Surrogate-model predictions

Crystal, Theory, Work per unit area to separate the interface into two free surfaces [J/m²]
R-3 MgPSe3(0001) on P21/m PbTi3O7(001), estimated r2SCAN+rVV10, 0.4